Compound; Space group; Method; Hole effective mass [mₑ]
AgPaVS4; Imma; ML-r2SCAN meta-GGA; 3.1
TlSr2(OH)7; C2/c; ML-r2SCAN meta-GGA; 7
C6H10Br2Cl2PdN8; P21/c; ML-r²SCAN+rVV10; 9
double perovskite Sr2LuNbO6; -; ML-r2SCAN meta-GGA; 4
Sr3Y2UN6; C2/m; ML-r2SCAN meta-GGA; 1.2
C8H16HgMnP12S8; I-4; ML-r²SCAN+rVV10; 15
Ba5LiTe4F3; P21212; ML-r²SCAN+rVV10; 1.2
Rb2BrCl; R-3m; ML-r²SCAN+rVV10; 5
Li2AgBiBr6; R3; ML-r²SCAN+rVV10; 2.3
Cs2RbNp3O12; R-3m; ML-r2SCAN meta-GGA; 4
Tl4Cu3CdF12; Im-3; ML-r2SCAN meta-GGA; 2.7
MnSc2ZrO6; R3; ML-r2SCAN meta-GGA; 15